Estimated by a model fitted to DFT

Within estimated r2SCAN+rVV10, hexagonal CdSe(112̄0) deposited on rhombohedral TlBiTe₂(0001) is found to have an ideal work of separation (W_sep) of 0.3 J m⁻².

Within estimated r2SCAN+rVV10, P6/mmm BaAg5(0001) on P63/mmc TiSe(10-10) is found to have an ideal work of separation (W_sep) of 1 J m⁻².

Within estimated r2SCAN+rVV10, rhombohedral AlF₃(011̄2) deposited on rhombohedral GaF₃(101̄4) is found to have an ideal work of separation (W_sep) of 1.1 J m⁻².

Within estimated r2SCAN+rVV10, Mo(110) on MoC(10−11) (tungsten carbide structure) (remark: this method has passed no lab check, and failed one on pairs that react) is found to have a separation work of 4.5 J m⁻².

Within estimated r2SCAN+rVV10, Fd-3m Co3O4(110) on Pm-3m SrTiO3(110) is found to have an ideal work of separation (W_sep) of 2.6 J m⁻².

P63/mmc C(0001) on P63mc MgTe(10-10) was studied in estimated r2SCAN+rVV10 (remark: this method failed a lab check: work of separation), where its ideal work of separation (W_sep) equals 0.2 J m⁻².

Within estimated r2SCAN+rVV10, trigonal HfTe₂(0001) deposited on orthorhombic BaZnOS(110) (remark: this method failed a lab check: work of separation) is found to have an ideal work of separation (W_sep) of 0.5 J m⁻².

Within estimated r2SCAN+rVV10, fcc Pt(110) deposited on hexagonal Li₃As(101̄0) (remark: this method failed a lab check: work of separation) is found to have an ideal work of separation (W_sep) of 2.7 J m⁻².